Estimates from a network trained on simulations for possibly hypothetical materials (not first-principles results):

Crystal; Symmetry; Functional; Result
CaNaSeF; P4/nmm; ML-HSE06; ε_inf 3.68
tetragonal MgSiP2; P4/nmm; ML-r2SCAN; clamped-ion permittivity ε∞ computed with the r2SCAN functional 8.9
monoclinic yttrium manganese molybdenum oxide Y2MnMoO6; P21/c; ML-r²SCAN+U and HSE06; ε_inf 4.90
triclinic K5Mo4AsO16; P-1; ML-r2SCAN; ε_inf 2.98